Surrogate-model predictions

| Compound | Symmetry | Case | Theory | Result |
|---|---|---|---|---|
| YOF | R-3m | C migration by the interstitial mechanism, rhombohedral, charge 0 | ML-predicted r2SCAN | energy barrier for diffusion (excluding formation) 1.55 eV |
| AlAs | - | Br in interstitial configuration, q = +1, zinc-blende | ML-estimated HSE06 | migration barrier 1.42 eV |
| C | - | diffusing La interstitials, q = +1, diamond-cubic | estimated HSE06 | activation energy for migration 3 eV |
| bulk 2H-WS2 | - | In in interstitial configuration in charge state +3 | ML-r2SCAN | migration barrier 1.3 eV |
| zinc-blende GaAs | - | Ga-site Nb with an adjacent Ga vacancy carrying total charge -1 | estimated HSE06 | migration energy 2.07 eV |
| rock-salt TiC | - | Ge on Ti moving with a neighbouring V_Ti | ML-r2SCAN | migration barrier 4.38 eV |
| SiC | F-43m | Ca migration by the interstitial mechanism, 3C, charge +2 | surrogate HSE06 | migration energy 2.31 eV |
| InP | F-43m | O(i), q = -2, zinc-blende | ML-predicted HSE06 | migration energy 1.86 eV |